Estimates from a network trained on simulations for known or invented materials:

Q: What does ML-LDA give for a (210) slab of orthorhombic NbCoGe (space group Pnma, No. 62)?
A: The E_vac − E_F is 4.83 eV.

Q: What does ML-LDA give for the (10-10) surface of BaPdCu (space group P-6m2)?
A: The E_vac − E_F is 3.15 eV.

Q: What does ML-r2SCAN give for a (010) slab of orthorhombic HfNbRu2 (space group Cmmm, No. 65)?
A: The E_vac − E_F is 4.36 eV.

Q: What does ML-r2SCAN give for a (211) slab of cubic ZrGa2 (space group Fd-3m, No. 227)?
A: The E_vac − E_F is 4.05 eV.